## iron silicide (Fe3Si2) (R-3m)
ML-r2SCAN meta-GGA results
reflectance (dip in reflectance): 46.6 %

## Br3Cd3Cl7Rb4 (R3)
ML-r2SCAN+rVV10 shifted to the HSE06 gap results
efficiency of an ideal solar cell 0.5 μm thick by direct absorption: 0.2 %